At the ML-r2SCAN meta-GGA level, tetragonal Ti₃CrPd₁₂ in No. 123 shows a bulk resistivity at room temperature of 28.1 μΩ·cm.
At the ML-r2SCAN meta-GGA level, CdCu3Pd12 in P63/mmc shows a bulk resistivity at room temperature of 14.5 μΩ·cm.
According to ML-r2SCAN meta-GGA, AuCdSn in F-43m has a bulk resistivity at room temperature of 8.7 μΩ·cm.
At the ML-r2SCAN meta-GGA level, SrNiPtBi2 in P21/m shows a bulk resistivity at room temperature of 36.7 μΩ·cm.
According to ML-r2SCAN meta-GGA, trigonal Y₅InSi₆Ir₆Rh₂ in No. 156 has a bulk resistivity at room temperature of 41.0 μΩ·cm.
At the ML-r2SCAN meta-GGA level, cubic La₇MgZr₁₆In₇Ga in No. 225 shows a bulk resistivity at room temperature of 154 μΩ·cm.
At the ML-r2SCAN meta-GGA level, rhombohedral yttrium disilicide (YSi₂) in No. 166 shows a bulk resistivity at room temperature of 21.9 μΩ·cm.
At the ML-GGA-PBEsol level, cubic SePb₃ in No. 221 shows a bulk resistivity at room temperature of 45.0 μΩ·cm.
At the ML-GGA-PBEsol level, KIn4CuGeAu4 in P3m1 shows a bulk resistivity at room temperature of 19.5 μΩ·cm.
According to ML-r2SCAN meta-GGA, hexagonal Sc₃Ti₂SnS₈ in No. 187 has a bulk resistivity at room temperature of 91 μΩ·cm.
At the ML-r2SCAN meta-GGA level, tetragonal Ru₅Al₄Si in No. 123 shows a bulk resistivity at room temperature of 8.1 μΩ·cm.
According to ML-GGA-PBEsol, hexagonal RuRhSi in No. 189 has a bulk resistivity at room temperature of 84 μΩ·cm.
According to ML-GGA-PBEsol, tetragonal Sr₂Zn₈Ge₂Ir₃Pd in No. 123 has a bulk resistivity at room temperature of 29.7 μΩ·cm.
At the ML-r2SCAN meta-GGA level, orthorhombic Zr₂TiN in No. 71 shows a bulk resistivity at room temperature of 30.8 μΩ·cm.
According to ML-r2SCAN meta-GGA, Hf3MoZn2 in P-3m1 has a bulk resistivity at room temperature of 53 μΩ·cm.
According to ML-r2SCAN meta-GGA, trigonal Hf₄Mg₆In₉Rh₆ in No. 164 has a bulk resistivity at room temperature of 31.0 μΩ·cm.